* Sr2PO2N2H [#123]: ML-r2SCAN+D4 formation energy per atom -1.92 eV atom⁻¹
* Rb4US5 [I4/m]: ML-hybrid DFT (HSE06) estimated bandgap 1.97 eV
* TaMo [Cmmm], (131) surface: ML-DFT (r2SCAN) specific surface energy 3.05 J/m2
* Ca2IrIn [P21/m], (10-1) surface: an ML model of the study of adsorption in HSE06 (starting from r2SCAN's structures) H adsorption energy (HSE06) -0.78 eV
* amorphous Si64Y27Ti9 oxynitride with 28% N: ML-DFT (r2SCAN) (remark: a learned potential made the glass) estimated band gap (tail states included) 2.47 eV
* HgI2(001) (P42/nmc) on Ag2MoO4(110) (Fd-3m): ML-r2SCAN+rVV10 (remark: this method failed a lab check) interfacial work of separation 0.38 J/m2
* Ba2Ca4Gd2Sb4Pd16Pb [#59]: ML-DFT (r2SCAN) estimated bandgap 0.00 eV
* Rb2Zn2SiSeS4 [#15]: ML-DFT (r2SCAN) estimated bandgap 3.09 eV
* Ti4InN [P63/mmc]: ML-r2SCAN, from the Fermi surface mean plasma energy ħω_p 1.86 eV
* Mn2SiGa7N10 [#115]: ML-DFT (r2SCAN) shear modulus 97 GPa
* a-Si–Nb–O (18.1 at.% Si, 13.1 at.% Nb and 68.8 at.% O): ML-r2SCAN+rVV10 (remark: a learned potential made the glass) density (d) 3.04 g/cc
* Mo2S3/BAs(001) interface: ML-r2SCAN with HSE06 band edges (remark: this method failed a lab check) n-type barrier height 1.28 eV
* Mn2CuAs3O8 [#43], (110) surface, from the bulk band edges: ML-DFT (r2SCAN) ionization potential (IP) 5.06 eV
* Ra6Pt2Se [#12]: ML-r2SCAN+rVV10 shear modulus 6.1 GPa
* MoB2O6 [#31], (100) surface: ML-r2SCAN+rVV10 ionization potential (IP) 8.50 eV
* La6P2NSe3 [#12]: ML-DFT (r2SCAN) bulk modulus K 78 GPa